Estimated by a model fitted to DFT

zinc-blende GaAs, nearest-neighbour pair of W on the Ga sublattice and the Hf-on-Ga substitution by ML-estimated HSE06 -> fixed-charge binding energy (q = +3) -0.49 eV
rock-salt MgO, Se on O's site next to interstitial Be by ML-HSE06 -> energy released by the reaction Se_O(0) + Be_i(+2) → Se_O–Be_i(+2) 0.28 eV
cubic Y2O3 [Ia-3], complex of one Ba atom in place of a host Y atom and the Cl_O substitutional defect at nearest-neighbour separation by surrogate HSE06 -> binding energy (positive if they attract) (Ba_Y(+1) + Cl_O(+2) → Ba_Y–Cl_O(+3)) 0.66 eV
wurtzite GaN, complex of the N_i defect and the Ga_i defect at nearest-neighbour separation by ML-estimated HSE06 -> stabilization energy of the pair in Ga_i(+2) + N_i(+1) → Ga_i–N_i(+3) 1.03 eV
wurtzite AlN, As_N-S_N complex by ML-HSE06 -> binding energy (positive if they attract) (between neutral defects) 0.08 eV
polar orthorhombic HfO2, Si substituting for Hf immediately neighbouring the F_i defect by ML-predicted HSE06 -> neutral complex dissociation energy 0.88 eV
BN [F-43m], Cr_i interstitial beside a B_i interstitial by estimated HSE06 -> charge-neutral pair binding energy 3.51 eV
InGaZnO4 [P2/m], Be on Ga's site next to Sn on In's site, an ordered alloy by ML-HSE06 -> stabilization energy of the pair in Be_Ga(-1) + Sn_In(+1) → Be_Ga–Sn_In(0) 0.32 eV
silicon, interstitial K next to interstitial Na by ML-predicted HSE06 -> binding energy (positive if they attract) (K_i(+1) + Na_i(+1) → K_i–Na_i(+2)) -0.27 eV
2H-MoS2 [P63/mmc], first-neighbour pair formed by interstitial C and a single H interstitial by surrogate HSE06 -> complex binding energy, C_i(0) + H_i(0) → C_i–H_i(0) 2.17 eV
HfZrO4 [Pc], vacancy of Hf next to interstitial Cu, an ordered alloy by estimated HSE06 -> binding energy of the neutral pair 6.87 eV
monoclinic ZrO2, Zn_Zr substitutional defect adjacent to a single F interstitial by surrogate HSE06 -> complex binding energy, Zn_Zr(-2) + F_i(-1) → Zn_Zr–F_i(-3) -0.03 eV
bixbyite In2O3 [Ia-3], Ge in place of one In atom next to an extra, interstitial Cu atom by surrogate HSE06 -> binding energy with pair and constituents neutral -0.02 eV
Ge-I, extra Mn atom between lattice sites as a nearest neighbour of P occupying one Ge site by ML-predicted HSE06 -> stabilization energy of the pair in P_Ge(+1) + Mn_i(+1) → P_Ge–Mn_i(+2) -0.15 eV
anatase TiO2, nearest-neighbour pair of the P-on-Ti substitution and the N_O substitutional defect by ML-predicted HSE06 -> fixed-charge binding energy for N_O(+5) + P_Ti(+1) → N_O–P_Ti(+6) 0.8 eV
zinc-blende SiGe, Ca on Si's site next to Y on Ge's site, an ordered alloy by ML-predicted HSE06 -> binding energy for E_F pinned at the conduction band's bottom -0.37 eV